Machine-learning estimates, not calculations

estimated HSE06 predicts that the complex formed by a gold-for-silicon substitution and interstitial nitrogen (Au_{Si}–N_{i}) in 4H-carborundum [P63mc] has a binding energy of the complex for (Au_{Si}–N_{i})^3- from Au_{Si}^2- + N_{i}^1- (> 0 is attractive) of 0.25 eV.

surrogate HSE06 gives the complex formed by a hafnium-for-yttrium substitution and a strontium-for-yttrium substitution (HfY–SrY) in cubic yttrium sesquioxide [Ia-3] (remark: shallow levels aren't counted) a (1+/0) defect level above the top of the valence band of 0.37 eV.

estimated HSE06 gives Nb on Ga's site next to Zn on Ga's site in zinc-blende GaAs [F-43m] (remark: shallow levels aren't counted) a (1+/0) defect level above the top of the valence band of 0.67 eV.

estimated HSE06 predicts that the complex formed by a silicon-for-hafnium substitution and interstitial cobalt (Si_{Hf}–Co_{i}) in monoclinic hafnium(IV) oxide (remark: shallow levels aren't counted) has a (2-/3-) defect level above the top of the valence band of 5.47 eV.

ML-HSE06 predicts that the complex formed by an oxygen vacancy and interstitial sodium (V_{O}–Na_{i}) in monoclinic ordered Hf0.5Zr0.5O2 [Pc] (alloy in an ordered configuration) (remark: shallow levels aren't counted) has a (3+/1+) defect level above the top of the valence band of 3.52 eV.

ML-r²SCAN gives interstitial helium diffusion in cubic titanium(III) nitride [Fm-3m] (rock-salt) a migration barrier of 0.5 eV.

ML-estimated HSE06 predicts that the complex formed by a nitrogen vacancy and interstitial fluorine (V_{N}–F_{i}) in cubic boron nitride [F-43m] (remark: shallow levels aren't counted) has a (1-/2-) defect level above the top of the valence band of 5.62 eV.

ML-predicted HSE06 gives the complex formed by a phosphorus-for-tungsten substitution and interstitial carbon (P_{W}–C_{i}) in 2H-tungsten(IV) sulfide [P63/mmc] a binding energy of the complex for (P_{W}–C_{i})^1- from P_{W}^1- + C_{i}^0 (> 0 is attractive) of 1.13 eV.